Rough figures, taken from calculations and perturbed at random

approximate hybrid DFT (HSE06) gives Mg on Si's site next to Ti on Si's site in 4H-SiC (P63mc) a binding energy (positive if they attract) (between neutral defects) of 0.2 eV.
approximate hybrid DFT (HSE06) gives a C substitutional on N adjacent to a Ti substitutional on Si in beta-Si3N4 (P63/m, No. 176) a binding energy (positive if they attract) (C_N(-1) + Ti_Si(-1) → C_N–Ti_Si(-2)) of -1.15 eV.
approximate hybrid DFT (HSE06) gives the La–vacancy pair moving on the B sublattice in zinc blende BAs (q=-3) a migration barrier (in all three dimensions) of 3.15 eV.
approximate hybrid DFT (HSE06) gives a Si substitutional on Al adjacent to a Zn substitutional on Al in alpha-Al2O3 a transition level above valence band (+2/+1) of 0.31 eV.